Machine-learning estimates for real and hypothetical materials (not calculations)

| crystal | method | remark | static dielectric constant |
|---|---|---|---|
| a-Ga0.72Y0.17La0.11Ox | ML-DFT (r2SCAN) | a learned potential made the glass | 14 |
| a-Y0.63Si0.3Al0.07O1.65 | ML-DFT (r2SCAN) | a learned potential made the glass | 13 |
| a-In0.87P0.13Ox | ML-DFT (r2SCAN) | a learned potential made the glass | 15 |
| a-Ta0.53Ti0.42In0.05O2.24 | ML-DFT (r2SCAN) | a learned potential made the glass | 23 |
| a-Sb0.58Se0.25Te0.17 | ML-DFT (r2SCAN) | a learned potential made the glass | 42 |
| amorphous Si56P22B17Zr5 oxide | ML-DFT (r2SCAN) | a learned potential made the glass | 4.3 |
| a-Al0.61Si0.21B0.18O1.6 | ML-DFT (r2SCAN) | a learned potential made the glass | 6.4 |
| amorphous silicon zinc oxynitride (Si0.79Zn0.21O0.933N0.572) | ML-DFT (r2SCAN) | a learned potential made the glass | 7.0 |
| amorphous Ge47S27Bi26 oxide | ML-DFT (r2SCAN) | a learned potential made the glass | 11 |
| amorphous Si87Mg13 oxynitride with 19% N | ML-DFT (r2SCAN) | a learned potential made the glass | 5.4 |
| amorphous Zr40Si26Hf22Al12 oxide | ML-DFT (r2SCAN) | a learned potential made the glass | 14 |
| amorphous Nb62Ta25Zr13 oxide | ML-DFT (r2SCAN) | a learned potential made the glass | 22 |
| a-Zr0.57Ti0.35Y0.08O1.96 | ML-DFT (r2SCAN) | a learned potential made the glass | 25 |
| a-Te0.52Nb0.48O2.24 | ML-DFT (r2SCAN) | a learned potential made the glass | 26 |
| amorphous La41Zr37Hf22 oxide | ML-DFT (r2SCAN) | a learned potential made the glass | 24 |
| amorphous germanium magnesium oxynitride (Ge0.9Mg0.1O1.289N0.407) | ML-DFT (r2SCAN) | a learned potential made the glass | 9 |
| a-Zn0.65Al0.28In0.07O1.18 | ML-DFT (r2SCAN) | a learned potential made the glass | 11 |
| a-Sn0.66Al0.13Hf0.12Zn0.09O1.85 | ML-DFT (r2SCAN) | a learned potential made the glass | 15 |
| a-Sn0.55Ga0.37Y0.08O1.77 | ML-DFT (r2SCAN) | a learned potential made the glass | 14 |
| amorphous Ta55Zr45 oxide | ML-DFT (r2SCAN) | a learned potential made the glass | 21 |
| amorphous hafnium yttrium oxynitride (Hf0.85Y0.15O0.983N0.628) | ML-DFT (r2SCAN) | a learned potential made the glass | 23 |
| a-In0.49Zn0.18Sn0.17Al0.16O1.5 | ML-DFT (r2SCAN) | a learned potential made the glass | 14 |
| a-Ti0.38Al0.35Si0.27O1.82 | ML-DFT (r2SCAN) | a learned potential made the glass | 11 |
| amorphous calcium hafnium indium oxynitride (Ca0.45Hf0.31In0.24O1.094N0.224) | ML-DFT (r2SCAN) | a learned potential made the glass | 17 |